Estimated by a model fitted to DFT

cubic Y2O3 [Ia-3], selenium at an oxygen site beside nitrogen at an oxygen site by ML-predicted HSE06 -> charge-neutral pair binding energy 0.39 eV
diamond cubic Si, nearest-neighbour configuration of Bi on the Si sublattice and an extra Mn atom between lattice sites by ML-estimated HSE06 -> binding energy (attraction positive) for Bi_Si(+1) + Mn_i(0) → Bi_Si–Mn_i(+1) 0.17 eV
bixbyite In2O3, Ca occupying one In site immediately neighbouring Al substituting for In by ML-predicted HSE06 -> binding energy (positive if they attract) (Al_In(0) + Ca_In(-1) → Al_In–Ca_In(-1)) 0.06 eV
rhombohedral LaAlO3, W on the La site next to a missing O atom by ML-predicted HSE06 -> fixed-charge binding energy (q = -1) 0.82 eV
wurtzite ZnO [P63mc], 1NN complex of one Y atom in place of a host Zn atom with the S_O substitutional defect by surrogate HSE06 -> binding energy (positive if they attract) (S_O(0) + Y_Zn(+1) → S_O–Y_Zn(+1)) -0.18 eV
m-HfO2, one Cu atom in an interstitial position adjacent to a single F interstitial by ML-HSE06 -> neutral binding energy 4.36 eV
3C-SiC [F-43m], first-neighbour pair formed by N at a site normally held by C and Sr occupying one Si site by surrogate HSE06 -> energy released by the reaction N_C(+1) + Sr_Si(0) → N_C–Sr_Si(+1) 1.38 eV
rutile GeO2, one H atom in an interstitial position in the first coordination shell of an extra Co atom between lattice sites by ML-predicted HSE06 -> binding energy for Co_i(+2) + H_i(+1) → Co_i–H_i(+3) -0.58 eV